# Output of a DFT surrogate for known or invented materials

HfSiO₄ covered by Al₃Ti, with 7 interfacial O atoms per nm²; ML-r²SCAN (remark: a learned potential made the glass); unrelaxed work of separation 1.90 J/m²
ZrO₂ covered by crystalline AuPt; ML-r²SCAN (remark: a learned potential made the glass); unrelaxed work of separation 0.96 J/m²
SiO₂ covered by crystalline WZrC₂; ML-r²SCAN (remark: a learned potential made the glass); unrelaxed work of separation 1.04 J/m²
HfSiO₄ covered by MoW; ML-r²SCAN (remark: a learned potential made the glass); unrelaxed work of separation 1.75 J/m²
largely disordered AlPt on amorphous Al2O3; ML-r²SCAN (remark: a learned potential made the glass); unrelaxed work of separation 2.19 J/m²
Al₂O₃ covered by crystalline Ta₃WC₄; ML-r²SCAN (remark: a learned potential made the glass); unrelaxed work of separation 1.33 J/m²
Y3Al on amorphous SiO2; ML-r²SCAN (remark: a learned potential made the glass); unrelaxed work of separation 3.29 J/m²
Al₂O₃ covered by crystalline PtTaN₂; ML-r²SCAN (remark: a learned potential made the glass); unrelaxed work of separation 1.31 J/m²